Properties predicted by machine learning for materials that may not exist:

Formula  Symmetry  Case  Theory  Remark  Result
CaAl3O5(OH)  Pna21  (100)-oriented surface, from the bulk band edges  ML-HSE06 hybrid DFT  -  ionization potential 7.46 eV
rhombohedral Y6WO12(11-20)/cubic barium fluoride (110) stack  -  -  ML-r²SCAN+rVV10 with HSE06 band edges  -  valence offset (film less substrate) 3.35 eV
Ba8AlSn2  C2/m  -  ML-r2SCAN meta-GGA  -  bulk modulus 16.0 GPa
interface of strontium zirconate with Ca0.5Ba0.5SnO3 on a (001) SrTiO3 substrate  -  -  an ML model of a dielectric-dependent hybrid + SOC  this method failed a lab check  electron barrier from the first layer into the second -1.86 eV
Cs4MgBr6  R-3c  (12-32) surface  ML-r²SCAN+rVV10  -  surface energy 0.25 J/m²
PtO2N2  R-3m  O-site Cl (Cl_O)  ML-r²SCAN+rVV10 with HSE06 band edges  further charges may be stable  transition level above valence band (+1/0) 1.71 eV
amorphous In12Sb4Te84  -  -  ML-r²SCAN+rVV10  a learned potential made the glass  Young's modulus 20.9 GPa
glassy Al0.62Si0.38O0.95N0.49  -  -  ML-r2SCAN meta-GGA  a learned potential made the glass  estimated gap with tail states 3.35 eV
TlNdS2  R-3m  Nd-site La (La_Nd), Δμ at the growth limit of lowest defect ΔH_f  ML-r²SCAN+rVV10 with HSE06 band edges  further charges may be stable  formation energy with Fermi level in mid gap 0.00 eV
D03 triiron silicide (111) on hexagonal tungsten diselenide (0001)  -  -  ML-r²SCAN+rVV10  this method failed a lab check  work of separation 1.14 J/m²
BaSrCe2O6  P21/m  -  ML-HSE06 hybrid DFT  -  estimated band gap 4.18 eV
TiSn2H3Br3O3  C2/c  -  ML-r²SCAN+rVV10  -  hole mass 1.12 m_e
La3FeSiS7  P63  -  ML-r²SCAN and r²SCAN+rVV10  -  static dielectric constant 17.8
ordered Zn0.2Cd0.8Te (11-20)  R3m  from the bulk band edges  ML-r²SCAN+rVV10  -  ionization potential 5.46 eV
crystalline tungsten carbide/amorphous hafnium silicate  -  -  ML-r2SCAN meta-GGA  a learned potential made the glass; this method failed a lab check  effective work function 4.52 eV
HfMnGe  P4/nmm  (102) surface  ML-BEEF-vdW, on RPBE's structures  -  adsorption energy of OH by BEEF-vdW -1.94 eV